# Neural-network predictions for known or invented materials

crystal, space group, system, functional, remark, result
stack with a mixed oxide of actinium (50%) and protactinium (50%) between amorphous SiO2 and amorphous HfO2, -, -, ML-r²SCAN, a learned potential made the glass; this method failed a lab check; the HfO2 is largely crystalline, threshold voltage shift -0.351 V
Sr, "R-3m, rhombohedral", dilute Sc impurity, ML-r²SCAN+rVV10, -, impurity solution energy relative to its pure element 0.92 eV